ML-r2SCAN+rVV10 with HSE06 band edges predicts that the BaNb<sub>2</sub>O<sub>6</sub>(010)/hexagonal CdS(10-10) interface has a valence offset (film less substrate) of -1.80 eV.
ML-r2SCAN+U gives the (100) surface of Gd3MoO6 (P21/m) a surface energy of 1.26 J/m².
ML-r2SCAN with hybrid band edges predicts that an amorphous Ge<sub>0.8</sub>Ca<sub>0.2</sub>O<sub>1.8</sub>/GaN gate stack (remark: a learned potential made the glass; this method failed a lab check) has an electron barrier of 1.10 eV.
ML-r²SCAN gives triclinic Ba<sub>9</sub>Co<sub>2</sub>Ge<sub>2</sub>B<sub>4</sub>Pd (P-1, No. 2) an energy of formation of -0.29 eV per atom.
ML-RPBE predicts that the (0001) face of rhombohedral VRhGa<sub>2</sub> (R-3m, No. 166) has an adsorption energy of CH3 by RPBE of 0.78 eV.
ML-r2SCAN+rVV10 gives amorphous Ge41Te20Se39 (remark: a learned potential made the glass) a density of 4.83 g/cm³.
ML-r2SCAN+rVV10 predicts that a film of RuO<sub>2</sub>(100) on SrTa<sub>4</sub>O<sub>11</sub>(10-12) (remark: this method failed a lab check) has a work of separation of 1.37 J/m².
an ML model of a dielectric-dependent hybrid + spin-orbit coupling gives the KTaO<sub>3</sub>/PbSnO<sub>3</sub> interface on PbZr<sub>0.5</sub>Ti<sub>0.5</sub>O<sub>3</sub>(001) (remark: this method failed a lab check) a hole barrier from the first layer into the second of -0.48 eV.
ML-r2SCAN with hybrid band edges predicts that amorphous Lu0.8Al0.2O1.5 on Si (remark: a learned potential made the glass; this method failed a lab check) has an electron barrier of 1.77 eV.
ML-HSE06, on the structure from r2SCAN predicts that hexagonal BaCaReN<sub>3</sub> (P6<sub>3</sub>/mmc, No. 194) has an electronic permittivity in HSE06 of 4.78.
ML-r²SCAN predicts that rhombohedral Y<sub>2</sub>Hf<sub>2</sub>Co<sub>15</sub> (R-3m, No. 166) has an energy of formation of -0.15 eV per atom.
an ML model of a dielectric-dependent hybrid + spin-orbit coupling predicts that the β-(Al<sub>0.375</sub>Ga<sub>0.625</sub>)<sub>2</sub>O<sub>3</sub>/β-AlIn<sub>0.5</sub>Ga<sub>0.5</sub>O<sub>3</sub> interface on β-Al<sub>1.25</sub>Ga<sub>0.75</sub>O<sub>3</sub>(001) (remark: this method failed a lab check) has an electron barrier from the first layer into the second of -0.69 eV.
an ML model of a learned potential predicts that non-crystalline Ga<sub>10</sub>As<sub>17</sub>Sb<sub>21</sub>Se<sub>52</sub> has a density of 4.95 g/cm³.
ML-r2SCAN+rVV10 gives non-crystalline 64.7ZnO·17.6In<sub>2</sub>O<sub>3</sub>·17.6SiO<sub>2</sub> (remark: a learned potential made the glass) a density of 5.51 g/cm³.
ML-RPBE predicts that the (01-11) face of trigonal Ca<sub>3</sub>Y<sub>3</sub>ZrSi<sub>8</sub> (P3, No. 143) has an adsorption energy of H by RPBE of -0.48 eV.
ML-r²SCAN predicts that orthorhombic Sr<sub>4</sub>Pt<sub>2</sub>Cu (C222, No. 21) has a bulk modulus of 36.4 GPa.